Estimated by a model fitted to DFT

Within ML-estimated r²SCAN+rVV10, cubic CoGa (110) with a hexagonal TaB2 (10-11) overlayer is found to have a work of interfacial separation of 3.09 J/m^2.
Within ML-estimated r²SCAN+rVV10, I4/mmm MoSi2(001) on P42/mnm ZnSb2O6(100) (remark: this method failed a lab check: work of separation) is found to have a work of interfacial separation of 2.91 J/m^2.
orthorhombic Si2N2O (110) with an orthorhombic Sr2Si (100) overlayer was studied in ML-estimated r²SCAN+rVV10, where its work of interfacial separation equals 2.54 J/m^2.
HfO2 (011) [Pbca] with a tetragonal Ta2Ni (211) overlayer was studied in ML-estimated r²SCAN+rVV10 (remark: this method failed a lab check: work of separation), where its work of interfacial separation equals 2.45 J/m^2.